Machine-learning estimates for real and hypothetical materials

Ta<sub>13</sub>Mo<sub>3</sub>N<sub>16</sub> (space group R3m), neutral N monovacancy, N-rich / ML-r2SCAN / formation enthalpy: 0.86 eV
Sr<sub>2</sub>Pt (space group C2/m), neutral Sr monovacancy, Sr-rich / ML-r2SCAN+rVV10 / formation enthalpy: 1.87 eV
GaSb (space group P6<sub>3</sub>mc), neutral Ga monovacancy, Ga-rich / ML-r2SCAN+rVV10 / formation enthalpy: 1.90 eV
La<sub>2</sub>NiRuSe<sub>6</sub> (space group P2<sub>1</sub>/c), neutral Se monovacancy, Se-rich / ML-r2SCAN / formation enthalpy: 1.97 eV
Li<sub>3</sub>Pd<sub>2</sub>H<sub>4</sub> (space group C2/m), neutral Pd monovacancy, Pd-rich / ML-r2SCANh / formation enthalpy: 1.41 eV
FeSbO<sub>3</sub> (space group Cm), neutral Sb monovacancy, Sb-rich / ML-r2SCAN+U / formation enthalpy: 4.50 eV
SnGe<sub>7</sub>Te<sub>8</sub> (space group R3m), neutral Te monovacancy, Te-rich / ML-r2SCAN+rVV10 / formation enthalpy: 2.02 eV
Sr<sub>3</sub>Pd<sub>4</sub>In<sub>2</sub> (space group C2/m), neutral Pd monovacancy, Pd-rich / ML-r2SCAN+rVV10 / formation enthalpy: 1.18 eV
Hf<sub>3</sub>Al<sub>2</sub> (space group Pnma), neutral Al monovacancy, Al-rich / ML-r2SCAN / formation enthalpy: 2.90 eV
K2Na3B3 (space group P6/mmm), neutral B vacancy, B-rich / ML-r2SCAN / formation enthalpy: 1.64 eV
BaNi<sub>2</sub>P<sub>4</sub> (space group I4/mmm), neutral Ni monovacancy, Ni-rich / ML-r2SCAN / formation enthalpy: 1.49 eV
TlSr<sub>2</sub>NbO<sub>6</sub> (space group Fm-3m), neutral O monovacancy, O-rich / ML-r2SCAN / formation enthalpy: 2.43 eV
Y<sub>6</sub>In<sub>2</sub>N (space group Fm-3m), neutral N monovacancy, N-rich / ML-r2SCAN / formation enthalpy: 4.04 eV
BaCuIO6 (space group P312), neutral O vacancy, O-rich / ML-r2SCAN / formation enthalpy: 1.47 eV
HoCuGe (space group Pnma), neutral Cu vacancy, Cu-rich / ML-r2SCAN / formation enthalpy: 0.76 eV
ScIn<sub>3</sub>N<sub>4</sub> (space group Cm), neutral N monovacancy, N-rich / ML-r2SCAN / formation enthalpy: 1.12 eV
Zr<sub>2</sub>Ta<sub>13</sub>Ge<sub>3</sub>C<sub>3</sub> (space group P-3m1), neutral C monovacancy, C-rich / ML-r2SCAN / formation enthalpy: 2.56 eV
TlHf<sub>4</sub>Te<sub>8</sub> (space group R-3m), neutral Te monovacancy, Te-rich / ML-r2SCAN+rVV10 / formation enthalpy: 3.12 eV
La<sub>2</sub>MoO<sub>6</sub> (space group Pca2<sub>1</sub>), neutral La monovacancy, La-rich / ML-r2SCAN / formation enthalpy: 12.01 eV
BiMgCrO<sub>5</sub> (space group P2<sub>1</sub>/c), neutral Cr monovacancy, Cr-rich / ML-r2SCAN+U / formation enthalpy: 8.35 eV
Na<sub>3</sub>AgPu<sub>2</sub>S<sub>6</sub> (space group C2/m), neutral S monovacancy, S-rich / ML-r2SCAN / formation enthalpy: 1.98 eV
BaAu5Sn2 (space group Immm), neutral Ba vacancy, Ba-rich / ML-r2SCAN / formation enthalpy: 3.56 eV
Ba<sub>2</sub>Be<sub>2</sub>Al<sub>2</sub>O<sub>7</sub> (space group P312), neutral Ba monovacancy, Ba-rich / ML-r2SCAN / formation enthalpy: 9.94 eV
AgHgMg<sub>2</sub>InTeS<sub>4</sub> (space group C222<sub>1</sub>), neutral Ag monovacancy, Ag-rich / ML-r2SCAN+rVV10 / formation enthalpy: 1.07 eV
YIr<sub>2</sub>Ga<sub>2</sub> (space group I4/mmm), neutral Ga monovacancy, Ga-rich / ML-r2SCAN / formation enthalpy: 2.57 eV
TaTcOsGe (space group F-43m), neutral Ge monovacancy, Ge-rich / ML-r2SCAN / formation enthalpy: 2.01 eV
Co<sub>3</sub>Ni<sub>12</sub>Pt (space group P4/mmm), neutral Pt monovacancy, Pt-rich / ML-r2SCAN / formation enthalpy: 1.98 eV
La<sub>3</sub>Ir<sub>2</sub>Cu (space group Pnma), neutral Cu monovacancy, Cu-rich / ML-r2SCAN / formation enthalpy: 0.36 eV
Ti2BiO (space group Cmcm), neutral O vacancy, O-rich / ML-r2SCAN / formation enthalpy: 5.54 eV
InNbO<sub>4</sub> (space group P2/c), neutral In monovacancy, In-rich / ML-r2SCAN / formation enthalpy: 9.15 eV
LaCdSbO (space group P4/nmm), neutral Cd monovacancy, Cd-rich / ML-r2SCAN / formation enthalpy: 0.85 eV
Na<sub>2</sub>MnHfS<sub>4</sub> (space group P2/m), neutral S monovacancy, S-rich / ML-HSE06 / formation enthalpy: 3.86 eV